Output of a DFT surrogate (not simulated directly):

- amorphous Si71Al29 oxynitride with 35% N: ML-r2SCAN+rVV10 (remark: a learned potential made the glass) gravimetric density 2.77 g/cm^3
- amorphous Ga40Te43S17: ML-r2SCAN+rVV10 (remark: a learned potential made the glass) gravimetric density 4.93 g/cm^3
- Fe0.59Co0.13B0.28 glass: ML-r2SCAN (remark: a learned potential made the glass) gravimetric density 7.37 g/cm^3
- amorphous Si0.68B0.18Al0.08Sc0.06O1.84: ML-r2SCAN+rVV10 (remark: a learned potential made the glass) gravimetric density 2.25 g/cm^3